Calculated results with some random noise added

According to approximate HSE06, the vacancy-H pair (V_Zn–H_i) in zinc-blende ZnS (space group F-43m, no. 216) has a binding energy (positive if they attract) (Fermi level at mid-gap) of 2.31 eV.
According to approximate HSE06, Te on P's site next to Zn on Ga's site in zinc-blende GaP (space group F-43m) has a binding energy (positive if they attract) (between neutral defects) of 2.69 eV.
According to approximate HSE06, Si on Al's site next to Si on Al's site in zinc-blende AlAs (space group F-43m) has a binding energy (positive if they attract) (Si_Al(+1) + Si_Al(+1) + 2 e⁻ → Si_Al–Si_Al(0)) of 0.36 eV.
At the approximate HSE06 level, Y on Hf's site next to interstitial H in HfZrO4 (space group Pc) (an ordered alloy) shows a binding energy (positive if they attract) (between neutral defects) of 5.14 eV.